Estimates, from a fitted model

Each compound, then its ML-estimated band gap [eV]
Cs3Bi1.58As0.42Br9 is 2.47
MoC$_2$Cl$_2$O$_2$ is 2.00
Si$_{0.85}$Sb$_{0.15}$ is 0.81
LaGe$_4$Ir$_4$In$_2$ is 0.21
Ti$_{0.9}$Sn$_{0.1}$NiW$_{0.028}$O$_3$ is 2.53
MgAgAsSe$_3$ is 1.64
Zn$_{4.73}$AlSn$_{0.27}$O$_7$ is 3.36
MgYNaMoO6 is 3.15
PdSnSe3.6S0.4 is 0.99
RbZnGdS$_3$ is 3.62
HfO$_{1.6}$S$_{0.4}$ is 4.34
Zn$_{0.94}$Co$_{0.06}$O is 3.32
PrHSe is 1.87
Na$_3$H$_{1.6}$F$_{0.4}$OsO$_6$ is 2.11
V$_{0.26}$N$_{0.55}$O$_{0.74}$ is 2.53
GdY$_3$Fe$_4$O$_{11.04}$S$_{0.96}$ is 1.81
Ga$_2$O$_5$ is 4.06
Cs$_2$NaScBr$_6$ is 4.31
CuSnO$_3$ is 2.73
Ba$_{0.92}$C$_{0.08}$Br$_2$ is 5.70
K3SmAs1.94In0.06S8 is 2.23
RbLuTe$_2$ is 2.49
ZrBr$_{2.88}$I$_{0.12}$ (No. 193) is 0.91
Na$_3$Sb$_5$O$_{14}$ (No. 32) is 3.58
Tl$_2$In$_8$SeO$_{12}$ is 2.51
Nb$_2$In$_2$BaO$_9$ is 3.63
Mo$_3$S$_7$Br$_4$ (No. 14) is 1.81
NaLiHgS$_2$ is 2.16
Zn$_{1.007}$Sb$_{0.0416}$Te$_{0.945}$As$_{0.0073}$ is 2.04
SrBi$_2$S$_4$ is 1.20
CaTl$_2$SnTe$_4$ is 0.72
Cs$_2$SnBr$_2$F$_4$ is 3.95